Approximate values: calculated results with some random noise added.

Within the approximate r²SCAN approximation, the migration barrier in all three dimensions for He migration by the interstitial mechanism in CdTe (F-43m, zinc-blende, charge 0) takes the value 0.26 eV.
System: vacancy-mediated Zr diffusion on the Al sublattice in monoclinic Al2O3 (#12, θ-phase, charge state -2); functional: approximate HSE06; E_m along [0 1 0]: about 2.72 eV.
The approximate r²SCAN migration barrier in all three dimensions for Cu migration by the interstitial mechanism in Si (Fd-3m, diamond-cubic, charge 0, unpaired electrons: 1) (remark: At the lowest form or the saddle a carrier is only weakly bound, and spreads over much of the supercell) is 0.2 eV.
Evaluating the E_m along [1 0 0] for Ga migration by the interstitial mechanism in HfZrO4 (Pc, ordered ferroelectric, charge +3) with approximate r²SCAN gives about 2.20 eV.
Question: For interstitial Zr (Zr_i) diffusion in cubic Y3Al5O12 (#230, garnet, charge state +2) (remark: At the highest saddle the closed shell isn't the lowest electronic state; If the spin changes on the way, to 2 unpaired electrons, the barrier in r2SCAN could be as low as 1.94 eV; If the spin changes on the way, to 2 unpaired electrons, the barrier in HSE06 could be as low as 2.12 eV), what is the migration barrier in all three dimensions in approximate r²SCAN? Answer: 2.2 eV.
We report the approximate HSE06 E_m along [0 0 1] for vacancy-mediated S diffusion on the N sublattice in orthorhombic Si2N2O (#36, orthorhombic, charge state +2) (remark: At the highest saddle the closed shell isn't the lowest electronic state) as 5.01 eV.
The approximate HSE06 result for the barrier to migration along the (0 0 1) plane of Cr migration by the interstitial mechanism in SnO (P4/nmm, tetragonal, charge 0, unpaired electrons: 2) (remark: At the lowest form or the saddle a carrier is only weakly bound, and spreads over much of the supercell; If the spin changes on the way, to 4 unpaired electrons, the barrier in r2SCAN in the smaller cell could be as low as 1.52 eV) is about 2.16 eV.
Note that the approximate r²SCAN E_m along [0 0 1] for interstitial Al (Al_i) diffusion in tetragonal HfSiO4 (#141, zircon-type, charge state +3) is about 0.28 eV.
If approximate HSE06 is used for Mg migration by the interstitial mechanism in SnO (P4/nmm, tetragonal, charge +2) (remark: r2SCAN's barrier changed by +0.50 eV from the smaller supercell to the larger, so it may not be converged in the cell's size), the resulting migration barrier in all three dimensions is about 1.14 eV.
